| Compound | Symmetry | Theory | Band center of the strongest IR absorption [cm^-1] |
|---|---|---|---|
| SnAl2O4 | Ama2, orthorhombic | ML-r2SCAN | 736 |